- FeZnSi (space group P21/m, #11): ML-r²SCAN plasma frequency 2.17 eV
- Yb6Ta2N (space group Fm-3m, #225): ML-r²SCAN plasma frequency 1.80 eV
- Ti3NbZn2 (space group P4/mmm, #123): ML-r²SCAN plasma frequency 3.24 eV
- Ni7P4 (space group P-6m2): ML-r²SCAN plasma frequency 3.47 eV
- MgPtZnGa (space group F-43m, #216): ML-r²SCAN plasma frequency 7.69 eV
- Pt2Bi3Br2 (space group R-3m, #166): ML-r²SCAN plasma frequency 2.83 eV
- Mg3FeSi9W2 (space group Pmmm, #47): ML-r²SCAN plasma frequency 2.46 eV
- LaAuGa3 (space group I4mm, #107): ML-r²SCAN plasma frequency 4.59 eV
- Hf3NbN4 (space group I4/mmm, #139): ML-r²SCAN plasma frequency 7.92 eV
- IrBe3 (space group P63/mmc, #194): ML-r2SCAN, from the Fermi surface mean plasma frequency 5.79 eV
- Zr2MnB2 (space group P4/mbm, #127): ML-r²SCAN plasma frequency 2.80 eV
- Zr2ZnBPt2Rh3 (space group I4/mmm, #139): ML-r²SCAN plasma frequency 3.06 eV
- La2Mn2Al11Ni (space group R-3m): ML-r²SCAN plasma frequency 2.52 eV
- Sc2Mn2FeGe7 (space group P-3m1, #164): ML-r²SCAN plasma frequency 2.67 eV
- Ca3Sc2Ge3 (space group P63/mcm, #193): ML-r²SCAN plasma frequency 0.99 eV
- LaIr2Ga2 (space group P4/nmm, #129): ML-r²SCAN plasma frequency 3.80 eV
- Hf4CoNi3 (space group P-4m2, #115): ML-r²SCAN plasma frequency 3.19 eV
- Hf9Ta4In7SnB14 (space group R3, #146): ML-r²SCAN plasma frequency 3.19 eV
- Sr2RuNiAu (space group P4/mmm, #123): ML-r²SCAN plasma frequency 3.94 eV
- MnCoGe (space group P-62m, #189): ML-r²SCAN plasma frequency 3.39 eV
- TiRh2 (space group Cmmm): ML-r²SCAN plasma frequency 4.53 eV
- BaOs4Si12 (space group Cmcm, #63): ML-r2SCAN, from the Fermi surface mean plasma frequency 1.97 eV
- CaScAl2Ni2 (space group P-62m): ML-r2SCAN, from the Fermi surface mean plasma frequency 4.14 eV
- NbCrNi6 (space group Pmm2, #25): ML-r²SCAN plasma frequency 2.38 eV
- NaBaHfWO6 (space group F-43m): ML-r2SCAN+rVV10, from the Fermi surface mean plasma frequency 3.25 eV
- Y9Mg4Zr3Cu18Ag (space group R3m, #160): ML-r²SCAN plasma frequency 2.70 eV
- BaMgCuSn2 (space group I-4m2): ML-r²SCAN plasma frequency 3.86 eV
- NbRu4Ga3 (space group Pmmm, #47): ML-r²SCAN plasma frequency 4.44 eV
- Te2PdGa (space group P63/mmc, #194): ML-r²SCAN plasma frequency 3.85 eV
- SrMnIrSi2 (space group I-4m2, #119): ML-r²SCAN plasma energy in r2SCAN 3.07 eV
- NdAu2Al2 (space group P4/nmm): ML-r²SCAN plasma frequency 5.15 eV
- YCo2Al2 (space group I4/mmm, #139): ML-r²SCAN plasma frequency 3.44 eV